Rough figures, taken from calculations and perturbed at random.

Result for O on C's site next to O on C's site in 3C-SiC (F-43m), approximate r2SCAN meta-GGA level, pair binding energy for O_C¹⁺ + O_C¹⁺ ⇌ (O_C–O_C)²⁺ (> 0 is attractive): about 0.8 eV.
The predicted charge-state transition level (2+/1+) referenced to the VBM for Al on Ti's site next to Nb on Ti's site in rutile TiO2 (P42/mnm) (remark: sensitive to the host's soft mode), using approximate HSE06 hybrid DFT, is 0.85 eV.
Q: What is the approximate HSE06 hybrid DFT impurity segregation energy (interface minus bulk GaAs) for Al replacing Ga or In at the interface of In0.5Ga0.5P grown on GaAs(001) (areal density 1.56 × 10¹⁴ cm⁻²)? A: about -0.1 eV.
According to approximate r²SCAN+rVV10, the reversible work per unit area to separate the interface into two free surfaces for a Cu3Au (111)/ilmenite-type ZnTiO3 (10−14) stack (remark: this method failed a lab check: a work of adhesion's change between two substrates) equals 1.03 J/m^2.
Applied to substitutional In on Si site 4 (1 Ti and 4 Si neighbors) in layer 2 of the a-Ti0.50Si0.50/Si interface (sample 19), approximate HSE06 with spin–orbit coupling gives the impurity segregation energy from the bulk as about -1.13 eV.
Applied to diffusion of Zn-site Ga via Zn vacancies in zinc sulfide (F-43m, zinc-blende, charge state -1), approximate HSE06 hybrid DFT gives the max. ETS over solute jumps as about 2.2 eV.
For Ibam Ba2ZnAs2(110) on Cmcm Sr3Sn2O7(100), the barrier height for electrons going from Sr3Sn2O7 to Ba2ZnAs2 at the approximate r²SCAN+rVV10 with HSE06 band edges level of theory is 0.3 eV.
Approximate r²SCAN+rVV10 with HSE06 band edges predicts the barrier height for holes going from BaTiO3 to MoSe2 for the orthorhombic BaTiO3 (100)/hexagonal MoSe2 (0001) heterojunction to be -0.91 eV.
In approximate r²SCAN+rVV10, the ideal work of separation (unrelaxed) associated with the NiTe2/single-layer MoS2 contact is 0.36 J/m^2.
If approximate r2SCAN meta-GGA is used for diffusion of interstitial Li in gallium nitride (charge state +1), the resulting migration barrier along [0 0 1] is about 1.10 eV.
According to approximate r2SCAN meta-GGA, the migration barrier along [0 1 0] for diffusion of interstitial Fe in alumina (C2/m, θ-phase, charge state +3, unpaired electrons: 5) equals about 0.8 eV.
With the approximate r²SCAN+rVV10 with HSE06 band edges functional, the barrier height for holes going from SiSe2 to CuFeO2 for Ibam SiSe2(010) on R-3m CuFeO2(01-12) works out to -0.60 eV.
The value we adopt for the approximate HSE06 hybrid DFT pair binding energy for neutral pair from neutral constituents (> 0 is attractive) of a Zn interstitial next to a Na-on-Zn substitution in zinc oxide (remark: Na_Zn–Zn_i(+1) has rearranged away from the named sites; a level of Na_Zn may be missing) is 5.07 eV.
The approximate r²SCAN (VASP, on a learned potential's structure, cutoff ev: 450, mesh ang: 32, semicore: True) segregation energy per point defect for the C-doped Mo Σ5(310) GB (interstitial site 1) is about -2.54 eV.
Applied to a W-on-In substitution next to a Sn-on-Ga substitution in IGZO (P2/m, modeled as an ordered alloy) (remark: Sn_Ga–W_In(+2) can rearrange into a lower defect), approximate HSE06 hybrid DFT gives the pair binding energy for Sn_Ga¹⁺ + W_In¹⁺ ⇌ (Sn_Ga–W_In)²⁺ (> 0 is attractive) as 0.1 eV.
